Surrogate-model predictions:

| Formula | Method | Remark | Hole barrier from the first layer into the second [eV] |
|---|---|---|---|
| β-Al1.25In0.5Ga0.25O3/β-AlInxGa1−xO3 (x = 0.5) heterojunction on a (010) β-Al1.25Ga0.75O3 substrate | an ML model of a dielectric-dependent hybrid + spin-orbit coupling | this method failed a lab check | -0.10 |
| Ba0.5Ca0.5Hf0.25Ti0.75O3/BaTiO3 heterojunction on a (001) KTaO3 substrate | an ML model of a dielectric-dependent hybrid + spin-orbit coupling | this method failed a lab check | -0.33 |
| BaZrxGe1−xO3 (x = 0.25)/KNbO3 heterojunction on a (001) KTaO3 substrate | an ML model of a dielectric-dependent hybrid + spin-orbit coupling | this method failed a lab check | 0.00 |
| β-(AlxGa1−x)2O3 (x = 0.25)/β-(AlxGa1−x)2O3 (x = 0.625) heterojunction on a (−201) β-Ga2O3 substrate | an ML model of a dielectric-dependent hybrid + spin-orbit coupling | this method failed a lab check | 0.25 |
| KSbO3/AgNbO3 heterojunction on a (001) AgNbO3 substrate | an ML model of a dielectric-dependent hybrid + spin-orbit coupling | this method failed a lab check | -1.17 |
| β-(AlxGa1−x)2O3 (x = 0.25)/β-Al0.5In0.25Ga1.25O3 heterojunction on a (−201) β-Al0.25Ga1.75O3 substrate | an ML model of a dielectric-dependent hybrid + spin-orbit coupling | this method failed a lab check | -0.19 |
| β-(AlxIn1−x)2O3 (x = 0.75)/β-Al0.25In0.25Ga1.5O3 heterojunction on a (001) β-Al1.25In0.25Ga0.5O3 substrate | an ML model of a dielectric-dependent hybrid + spin-orbit coupling | this method failed a lab check | -0.26 |
| Ba0.5Sr0.5Ti0.5Ge0.5O3/AgTaxNb1−xO3 (x = 0.5) heterojunction on a (001) SrTiO3 substrate | an ML model of a dielectric-dependent hybrid + spin-orbit coupling | this method failed a lab check | -0.66 |
| La0.5Bi0.5ScO3/Ba0.5Pb0.5Zr0.75Ge0.25O3 on SrTiO3(001) | an ML model of a dielectric-dependent hybrid + spin-orbit coupling | this method failed a lab check | 0.39 |
| YScO3/CaHfO3 heterojunction on a (001) KNbO3 substrate | an ML model of a dielectric-dependent hybrid + spin-orbit coupling | this method failed a lab check | 0.54 |
| BaxPb1−xSnO3 (x = 0.5)/KxNa1−xSbO3 (x = 0.5) heterojunction on a (001) Ba0.5Pb0.5Hf0.25Sn0.75O3 substrate | an ML model of a dielectric-dependent hybrid + spin-orbit coupling | this method failed a lab check | 0.26 |
| β-Al0.25In0.5Ga1.25O3/β-(AlxGa1−x)2O3 (x = 0.125) heterojunction on a (001) β-AlIn0.25Ga0.75O3 substrate | an ML model of a dielectric-dependent hybrid + spin-orbit coupling | this method failed a lab check | 0.20 |
| AgTaO3/KTaxSb1−xO3 (x = 0.5) heterojunction on a (001) NaNbO3 substrate | an ML model of a dielectric-dependent hybrid + spin-orbit coupling | this method failed a lab check | 1.33 |
| β-Ga2O3/β-Al1.25Ga0.75O3 on β-Al0.5In0.25Ga1.25O3(010) | an ML model of a dielectric-dependent hybrid + spin-orbit coupling | this method failed a lab check | 0.07 |
| LaGaO3/KTaxSb1−xO3 (x = 0.75) heterojunction on a (001) AgNbO3 substrate | an ML model of a dielectric-dependent hybrid + spin-orbit coupling | this method failed a lab check | 0.34 |
| NaSbO3/K0.5Ag0.5Ta0.75Sb0.25O3 heterojunction on a (001) BiAl0.5Lu0.5O3 substrate | an ML model of a dielectric-dependent hybrid + spin-orbit coupling | this method failed a lab check | -0.85 |
| SrGeO3/AgTaO3 heterojunction on a (001) SrSn0.5Ti0.5O3 substrate | an ML model of a dielectric-dependent hybrid + spin-orbit coupling | this method failed a lab check | -0.36 |
| PbHfO3/LaAlxY1−xO3 (x = 0.5) heterojunction on a (001) SrSnO3 substrate | an ML model of a dielectric-dependent hybrid + spin-orbit coupling | this method failed a lab check | 0.85 |
| BaxSr1−xZrO3 (x = 0.5)/LaLuO3 heterojunction on a (001) Ba0.5Ca0.5HfO3 substrate | an ML model of a dielectric-dependent hybrid + spin-orbit coupling | this method failed a lab check | -0.81 |
| LaInO3/YScxIn1−xO3 (x = 0.75) heterojunction on a (001) BiScO3 substrate | an ML model of a dielectric-dependent hybrid + spin-orbit coupling | this method failed a lab check | 0.25 |
| YScO3/BiInO3 heterojunction on a (001) BaTiO3 substrate | an ML model of a dielectric-dependent hybrid + spin-orbit coupling | this method failed a lab check | -0.86 |
| CaZrxHf1−xO3 (x = 0.75)/LaxBi1−xInO3 (x = 0.5) heterojunction on a (001) NaNbO3 substrate | an ML model of a dielectric-dependent hybrid + spin-orbit coupling | this method failed a lab check | -1.20 |
| PbSnxTi1−xO3 (x = 0.5)/KTaO3 heterojunction on a (001) KNbO3 substrate | an ML model of a dielectric-dependent hybrid + spin-orbit coupling | this method failed a lab check | 0.87 |
| KNbO3/YInO3 heterojunction on a (001) LaScO3 substrate | an ML model of a dielectric-dependent hybrid + spin-orbit coupling | this method failed a lab check | 0.16 |